a-Nd2O3 deposited on 4H-SiC was studied in ML-r²SCAN with hybrid band edges (remark: a learned potential made the glass; this method failed a lab check; 4f levels left out), where its electron tunneling barrier equals -0.34 eV.

amorphous Zn0.6Ti0.4O0.85N0.37 on monolayer WS2 was studied in ML-r²SCAN with hybrid band edges (remark: a learned potential made the glass; this method failed a lab check), where its electron tunneling barrier equals 1.06 eV.

a-SiO2 deposited on 3C-SiC was studied in ML-r²SCAN with hybrid band edges (remark: a learned potential made the glass; this method failed a lab check), where its electron tunneling barrier equals 3.78 eV.

Within ML-r²SCAN with hybrid band edges, a-La0.8Tm0.2O1.5 deposited on WSe2 monolayer (remark: a learned potential made the glass; this method failed a lab check; 4f levels left out) is found to have an electron tunneling barrier of 3.08 eV.

a-Ho0.8P0.2O1.7 deposited on Si was studied in ML-r²SCAN with hybrid band edges (remark: a learned potential made the glass; this method failed a lab check; 4f levels left out), where its electron tunneling barrier equals 2.21 eV.

a-Zn0.7Si0.3O1.3 deposited on GaN was studied in ML-r²SCAN with hybrid band edges (remark: a learned potential made the glass; this method failed a lab check), where its electron tunneling barrier equals 0.96 eV.

a-Zr0.6Ba0.4O1.6 deposited on GaN was studied in ML-r²SCAN with hybrid band edges (remark: a learned potential made the glass; this method failed a lab check), where its electron tunneling barrier equals 1.77 eV.

Within ML-r²SCAN with hybrid band edges, a-In0.7Ho0.3O1.5 deposited on GaN (remark: a learned potential made the glass; this method failed a lab check; 4f levels left out) is found to have an electron tunneling barrier of -1.06 eV.

amorphous B0.8Nb0.2O1.7 on 4H-SiC was studied in ML-r²SCAN with hybrid band edges (remark: a learned potential made the glass; this method failed a lab check), where its electron tunneling barrier equals 1.07 eV.

Within ML-r²SCAN with hybrid band edges, amorphous Sn0.8Ta0.2O2.1 on 4H-SiC (remark: a learned potential made the glass; this method failed a lab check) is found to have an electron tunneling barrier of -1.39 eV.

a-Be0.9Lu0.1O0.64N0.27 deposited on MoS2 monolayer was studied in ML-r²SCAN with hybrid band edges (remark: a learned potential made the glass; this method failed a lab check), where its electron tunneling barrier equals 3.37 eV.

Within ML-r²SCAN with hybrid band edges, a-Ga0.7Hf0.3O1.65 deposited on SiGe (remark: a learned potential made the glass; this method failed a lab check) is found to have an electron tunneling barrier of 0.53 eV.